ML estimates (not calculations).

At the ML-r2SCAN+rVV10 level, Fr2K3H5 (C2/m) shows an effective mass of electrons of 0.5 mₑ.
According to ML-r2SCAN+D3, amorphous As24Ge28S41Se7 (remark: a learned potential made the glass) has a formation energy per atom of -0.1 eV per atom.